1. Co$_3$Pr$_3$Te$_4$ (I$\bar{4}$3d), neutral cobalt vacancy (VCo), Co-rich: ML-r²SCAN+rVV10 unrelaxed E$_{form}$ 0.473 eV